Every entry in this file is a machine-learned estimate of what the listed functional would return, not a calculated or measured result. Some random noise has been added.

With ML-hybrid DFT (HSE06), the binding energy (positive if they attract) (between neutral defects) for the Bi_Si–H_i pair in zinc-blende GeSi (F-43m, cubic, ordered mixed crystal) is about 0.4 eV.
Method: ML-hybrid DFT (HSE06); property: binding energy for neutral defects (energy released on pairing); structure: a vacancy of Ge next to interstitial Mn in diamond-cubic Ge (Fd-3m); value: about 3.36 eV.
For reference, the ML-hybrid DFT (HSE06) binding energy (neutral defects, energy released on pairing) for a zinc–boron defect pair (Zn(i)–B(Si)) in Si-I is about 1.3 eV.
Going by ML-hybrid DFT (HSE06), the association energy (neutral defects, > 0 is attractive) for a Ti–Nb defect pair (Ti(i)–Nb(i)) in zinc-blende BN should be 3.72 eV.
For the incremental binding energy (separate cluster and interstitial minus the combined complex, all neutral) for Mn at an interstitial site trapped by a monovacancy with one C substituted in its first shell in diamond cubic Si, the ML-hybrid DFT (HSE06) value is 4.0 eV.
With ML-hybrid DFT (HSE06), the sequential binding energy (energy with which the preformed neutral cluster holds one further neutral interstitial) for a single O interstitial added to a dopant-vacancy complex of composition CV in diamond-cubic Ge (Fd-3m) is about 1.5 eV.
Property: Eb (neutral defects, positive means attraction); system: a pair made of interstitial vanadium and interstitial Mo in tungstenite (WS2) (P63/mmc); ML-hybrid DFT (HSE06) value: 1.7 eV.
